A fitted model's guesses for possibly hypothetical materials (not calculations)

compound, theory, density [g/cm³]
a-Y2O3-La2O3-SiO2 (molar ratio 34.7:30.6:34.7), an ML model of a learned potential, 5.13
a-Te40Se39Si21, an ML model of a learned potential, 4.14
a-TiO2-SiO2-La2O3 (molar ratio 61.5:28.6:9.9), an ML model of a learned potential, 4.24
amorphous S85Sr15 oxynitride with 27% N, an ML model of a learned potential, 3.31
a-Se71Si29, an ML model of a learned potential, 3.12
a-Si0.66Sc0.19Al0.15O1.18N0.44, an ML model of a learned potential, 2.80
a-Te58Ge24Se18, an ML model of a learned potential, 5.03
amorphous Si66Al20Sc14 oxynitride with 34% N, an ML model of a learned potential, 2.82
amorphous Si15Ge5Te52Se28, an ML model of a learned potential, 4.51
amorphous Sb45Al45Y6Sr4 oxide, an ML model of a learned potential, 4.09
a-S65As19Sb10Ge6, an ML model of a learned potential, 3.07
a-Si0.81Mg0.19O1.04N0.51, an ML model of a learned potential, 2.64
a-S59As41, an ML model of a learned potential, 2.99
a-Y2O3-Al2O3-Ta2O5-SiO2 (molar ratio 35.7:25.2:13:26.1), an ML model of a learned potential, 4.80
a-Te49S25Ge21Ga5, an ML model of a learned potential, 4.60
amorphous Al44La22Si21Sc13 oxide, an ML model of a learned potential, 3.82
a-S51Ge24Se16As9, an ML model of a learned potential, 2.88
a-Si0.62Y0.38O1.38N0.28, an ML model of a learned potential, 3.61
a-Al2O3-Ta2O5 (molar ratio 88:12), an ML model of a learned potential, 3.83
a-Si0.77Mg0.12Sc0.11O1.44N0.25, an ML model of a learned potential, 2.57
a-SiO2-SrO-La2O3 (molar ratio 66.3:25:8.7), an ML model of a learned potential, 3.55
a-La2O3-SiO2-TiO2 (molar ratio 32.5:46.4:21.2), an ML model of a learned potential, 4.77
a-SiO2-La2O3 (molar ratio 98:2), an ML model of a learned potential, 2.33
a-Se57Sc26Ge17, an ML model of a learned potential, 4.27